Learned estimates of DFT results for possibly hypothetical materials:

Crystal; Functional; Remark; Effective work function [eV]
a-ZrO2–largely disordered LuW interface; ML-DFT (r2SCAN); "a learned potential made the glass; this method failed a lab check"; 3.5
a-Al2O3–Sc interface, with 2 interfacial O atoms per nm²; ML-DFT (r2SCAN); "a learned potential made the glass; this method failed a lab check"; 3.4
a-HfO2–N interface; ML-DFT (r2SCAN); "a learned potential made the glass; this method failed a lab check"; 4.1
a-ZrO2–CaMn interface, with 2 interfacial O atoms per nm²; ML-DFT (r2SCAN); "a learned potential made the glass; this method failed a lab check"; 3.5
crystalline SrZnZr2 on amorphous HfO2; ML-DFT (r2SCAN); "a learned potential made the glass; this method failed a lab check"; 3.3
a-HfSiO4–crystalline V3TaN4 interface, with 4.5 interfacial O atoms per nm²; ML-DFT (r2SCAN); "a learned potential made the glass; this method failed a lab check"; 5.5
a-ZrO2–crystalline Ti3NiN4 interface; ML-DFT (r2SCAN); "a learned potential made the glass; this method failed a lab check"; 3.8
Pb3Ti on amorphous SiO2; ML-DFT (r2SCAN); "a learned potential made the glass; this method failed a lab check"; 4.0
a-ZrO2–crystalline Ti3VN4 interface; ML-DFT (r2SCAN); "a learned potential made the glass; this method failed a lab check"; 3.7
a-ZrO2–crystalline Ni3Ti interface, with 2 interfacial O atoms per nm²; ML-DFT (r2SCAN); "a learned potential made the glass; this method failed a lab check"; 4.0
a-SiO2–Ta3Al interface; ML-DFT (r2SCAN); "a learned potential made the glass; this method failed a lab check"; 4.0
a-ZrO2–V3Ta interface; ML-DFT (r2SCAN); "a learned potential made the glass; this method failed a lab check"; 3.9
a-ZrO2–largely disordered Hf3Cr interface, with 4.5 interfacial O atoms per nm²; ML-DFT (r2SCAN); "a learned potential made the glass; this method failed a lab check"; 3.5
a-Al2O3–crystalline Hf3WN4 interface; ML-DFT (r2SCAN); "a learned potential made the glass; this method failed a lab check"; 4.9
a-Al2O3–Re3La interface; ML-DFT (r2SCAN); "a learned potential made the glass; this method failed a lab check"; 3.4
a-HfO2–largely disordered Ni3Pd interface; ML-DFT (r2SCAN); "a learned potential made the glass; this method failed a lab check"; 4.6
a-HfO2–CoIr interface; ML-DFT (r2SCAN); "a learned potential made the glass; this method failed a lab check"; 4.6
Sc3Mn on amorphous HfO2 with 7 O/nm² between them; ML-DFT (r2SCAN); "a learned potential made the glass; this method failed a lab check"; 3.3
a-Al2O3–largely disordered Mg interface, with 4.5 interfacial O atoms per nm²; ML-DFT (r2SCAN); "a learned potential made the glass; this method failed a lab check"; 3.0
PbSi3 on amorphous Al2O3; ML-DFT (r2SCAN); "a learned potential made the glass; this method failed a lab check"; 4.3
crystalline ReW on amorphous Al2O3 with 4.5 O/nm² between them; ML-DFT (r2SCAN); "a learned potential made the glass; this method failed a lab check"; 4.8
a-HfSiO4–BaCo interface; ML-DFT (r2SCAN); "a learned potential made the glass; this method failed a lab check"; 3.6
a-Al2O3–crystalline TaZrC2 interface, with 4.5 interfacial O atoms per nm²; ML-DFT (r2SCAN); "a learned potential made the glass; this method failed a lab check"; 3.8
a-Al2O3–crystalline Hf3VC4 interface; ML-DFT (r2SCAN); "a learned potential made the glass; this method failed a lab check"; 4.2
Cd3Hf on amorphous Al2O3; ML-DFT (r2SCAN); "a learned potential made the glass; this method failed a lab check"; 3.7
LaSn on amorphous HfO2 with 7 O/nm² between them; ML-DFT (r2SCAN); "a learned potential made the glass; this method failed a lab check"; 3.6
largely disordered TlTa on amorphous HfO2 with 4.5 O/nm² between them; ML-DFT (r2SCAN); "a learned potential made the glass; this method failed a lab check"; 4.2
a-Al2O3–crystalline Ni3Fe interface; ML-DFT (r2SCAN); "a learned potential made the glass; this method failed a lab check"; 4.8
a-HfSiO4–Hf3Pb interface, with 2 interfacial O atoms per nm²; ML-DFT (r2SCAN); "a learned potential made the glass; this method failed a lab check"; 4.0
a-Al2O3–crystalline TcW interface, with 4.5 interfacial O atoms per nm²; ML-DFT (r2SCAN); "a learned potential made the glass; this method failed a lab check"; 4.7
a-SiO2–Pt3Mo interface; ML-DFT (r2SCAN); "a learned potential made the glass; this method failed a lab check"; 4.9
a-HfSiO4–largely disordered NbNi interface; ML-DFT (r2SCAN); "a learned potential made the glass; this method failed a lab check"; 4.2